A fitted model's guesses for materials that may not exist (not calculations).

formula & theory & remark & threshold voltage shift [V] \\
\hline
stack with a mixed oxide of germanium (50%) and gallium (50%) between amorphous SiO$_2$ and amorphous HfO$_2$ & ML-r²SCAN & a learned potential made the glass; this method failed a lab check; the HfO2 is largely crystalline & 0.061 \\